Approximate values from a learned model for real and hypothetical materials (not simulated directly).

[ML-r2SCAN+U+rVV10] rhombohedral Cs2RbMnCl6 (space group R3m): formation energy = -1.9 eV per atom
[ML-r2SCAN meta-GGA] monoclinic Tb2PtGe2 (space group C2/m): formation energy = -1.1 eV per atom
[ML-r2SCAN meta-GGA] rhombohedral Pu5Se4Te (space group R-3m): formation energy = -1.8 eV per atom
[ML-r2SCAN meta-GGA] rhombohedral La2Zn6SiIr2Pd (space group R-3m): formation energy = -0.6 eV per atom